| Compound | Symmetry | System | Method | Remark | Result |
|---|---|---|---|---|---|
| IrSi electrode on ZrO$_2$, interfacial oxygen 7 nm⁻² | - | - | ML-r²SCAN | a learned potential made the glass | unrelaxed work of separation 3.4 J/m² |
| Nb$_2$Ni$_2$SrO$_8$ | R-3 | - | ML-PBEsol+U | without LO-TO splitting | top optical phonon 880 cm⁻¹ |
| RhBi$_2$ contact on c-BN (001) | - | - | ML-r²SCAN | - | interface energy 5.1 J/m² |
| strontium sulphate (SrSO$_4$) | C2/m | - | ML-GW (G0W0@HSE06) | - | predicted band gap 9.9 eV |
| BeNi$_2$Li | Fm-3m | - | ML-r²SCAN | - | shear modulus 73 GPa |
| FeBaGe | Pnma | - | ML-GGA-PBEsol | - | resistivity at 300 K 201 μΩ cm |
| LiPb3GeSe4Br3 | P63 | (10-10) surface | ML-r²SCAN | - | surface energy 0.2 J/m² |
| Mo$_3$Co$_6$Cd$_4$P$_4$O$_{32}$(10-1) surface | P2$_1$/c | from the bulk band edges | ML-r²SCAN | - | ionization potential 7.1 eV |
| Mg$_4$C$_3$ | P6$_3$/m | - | ML-GGA-PBEsol | - | energy of formation 0.2 eV per atom |
| glassy Si$_{0.59}$Al$_{0.25}$Sc$_{0.13}$Y$_{0.03}$O$_{1.79}$ | - | - | ML-HSE | a learned potential made the glass | predicted gap with tail states 5.7 eV |
| gadolinium(III) iodate (Gd(IO$_3$)$_3$) | P2$_1$/c | vacant O site (VO) | ML-HSE | further charges may be stable | transition level above valence band (+1/0) 2.1 eV |
| glassy B$_{0.81}$Si$_{0.19}$O$_x$ | - | - | ML-r2SCAN+rVV10 | a learned potential made the glass | density 2.0 g/cm³ |
| In$_{0.125}$Al$_{0.875}$As$_{0.375}$P$_{0.625}$/AlAsP (62.5% P) heterostructure on a (001) Zn$_{0.5}$Cd$_{0.5}$Se substrate | - | - | ML-HSE06 + SOC | this method failed a lab check | hole barrier from the first layer into the second 0.0 eV |
| Ag2O(SeO4) | Pnnm | Nb on Ag's site | ML-HSE | further charges may be stable | transition level above valence band (0/-1) 1.3 eV |
| Ti3Pd2Pt | P4/mmm | - | ML-r²SCAN | - | shear modulus 74 GPa |
| corundum-type Ga$_2$O$_3$ (11−20)–Cu (001) interface | - | - | ML-r2SCAN+rVV10 with HSE06 band edges | - | electron barrier 0.8 eV |